K2HoF5 (space group Pnma) by ML-r2SCAN0 (remark: without LO-TO splitting) → top optical phonon 477 cm⁻¹
rhombohedral Bi$_{2}$Te$_{3}$ (0001) on cubic BaS (100) by ML-r2SCAN+rVV10 with HSE06 band edges → valence offset (film less substrate) 0.1 eV
YW2N4 (space group Pmmm) by ML-r2SCAN → energy of formation -0.9 eV per atom
V$_{2}$Zn (space group Pnma) by ML-r2SCAN → energy of formation 0.0 eV per atom